Estimated by a model fitted to DFT

I41/amd YSi2(101) on Fm-3m HoTe(100) was studied in surrogate r2SCAN+rVV10, where its W$_{sep}$ equals 1.2 J/m².
a wolframite-type ZnWO$_{4}$ (010)/rhombohedral AlF$_{3}$ (01$\bar{1}$2) junction was studied in surrogate r2SCAN+rVV10, where its W$_{sep}$ equals 0.9 J/m².
Within surrogate r2SCAN+rVV10, a hexagonal Hf (10$\bar{1}$0)/hexagonal Ti$_{2}$AlC (0001) junction is found to have a W$_{sep}$ of 3.9 J/m².
Within surrogate r2SCAN+rVV10, a monoclinic TaTe$_{2}$ (20$\bar{1}$)/tetragonal NbPd$_{3}$ (112) junction is found to have a W$_{sep}$ of 1.5 J/m².
Within surrogate r2SCAN+rVV10, a TiSi$_{2}$ (010) [Cmcm]/cubic Li$_{2}$Se (111) junction (remark: this method failed a lab check: work of separation) is found to have a W$_{sep}$ of 1.1 J/m².
Within surrogate r2SCAN+rVV10, a bct Pa (101)/hexagonal YCu$_{5}$ (10$\bar{1}$0) junction is found to have a W$_{sep}$ of 3.7 J/m².
an orthorhombic perovskite NaMgF$_{3}$ (001)/SiC (110) [F$\bar{4}$3m] junction was studied in surrogate r2SCAN+rVV10, where its W$_{sep}$ equals 2.2 J/m².
Within surrogate r2SCAN+rVV10, Im-3m Ta(111) on P63/mcm Hf5Si3(0001) is found to have a W$_{sep}$ of 5.1 J/m².
a face-centered cubic Ni (111)/tetragonal VNi$_{3}$ (001) junction was studied in surrogate r2SCAN+rVV10, where its W$_{sep}$ equals 5.4 J/m².
a cubic LaMg$_{2}$ (110)/M'-type GdTaO$_{4}$ (010) junction was studied in surrogate r2SCAN+rVV10 (remark: this method failed a lab check: work of separation), where its W$_{sep}$ equals 1.4 J/m².
a chalcopyrite-type CuPN$_{2}$ (101)/tetragonal Sr$_{3}$Ti$_{2}$O$_{7}$ (001) junction was studied in surrogate r2SCAN+rVV10, where its W$_{sep}$ equals 1.5 J/m².
a hexagonal Sr (10$\bar{1}$0)/monoclinic CaTiSiO$_{5}$ (100) junction was studied in surrogate r2SCAN+rVV10 (remark: this method failed a lab check: work of separation), where its W$_{sep}$ equals 1.1 J/m².